Properties predicted by machine learning for possibly hypothetical materials (not first-principles results).

At the ML-r²SCAN+rVV10 shifted to the HSE06 gap level, Zn2P2Se6 [C2/m] shows an index of refraction at 589 nm of 3.1.
At the ML-r²SCAN shifted to the HSE06 gap level, BaCa₆Bi₂SiO₆ [Cmcm, No. 63] shows an index of refraction at 589 nm of 2.9.
At the ML-r²SCAN+U shifted to the HSE06 gap level, K₂TlVF₆ [Fm3̄m, No. 225] shows an index of refraction at 589 nm of 1.6.
At the ML-r²SCAN shifted to the HSE06 gap level, CaMgCdO3 [R-3c] shows an index of refraction at 589 nm of 2.0.
At the ML-r²SCAN+rVV10 shifted to the HSE06 gap level, MnSbO₂Br [C2/m, No. 12] shows an index of refraction at 589 nm of 2.3.
According to ML-r²SCAN+rVV10 shifted to the HSE06 gap, KAlSe₂ [R3̄m, No. 166] has an index of refraction at 589 nm of 2.5.
According to ML-r²SCAN+rVV10 shifted to the HSE06 gap, BaGdNiTe3 [P3] has an index of refraction at 589 nm of 3.1.
At the ML-r²SCAN+rVV10 shifted to the HSE06 gap level, ZnGa2Te4 [P-42m] shows an index of refraction at 589 nm of 3.5.
According to ML-r²SCAN shifted to the HSE06 gap, YGaF [R-3m] has an index of refraction at 589 nm of 4.3.
At the ML-r²SCAN shifted to the HSE06 gap level, SnNH [F-43m] shows an index of refraction at 589 nm of 2.5.
According to ML-r²SCAN shifted to the HSE06 gap, Ag₂Pd(SO₄)₂ [P1̄, No. 2] has an index of refraction at 589 nm of 1.9.
At the ML-r²SCAN shifted to the HSE06 gap + SOC level, Mg6AsPN2 [Imm2] shows an index of refraction at 589 nm of 3.1.